Li3Al6Ag3Te8Se4 in P-42m by ML-r2SCAN+rVV10 → isotopically pure average lattice thermal conductivity at room temperature (r2SCAN, BTE) 1.52 W/(m K)